Within ML-r2SCAN+rVV10, glassy YNbOx (Y:Nb = 61:39) (remark: a learned potential made the glass) is found to have a formation energy per atom of -3.49 eV/atom.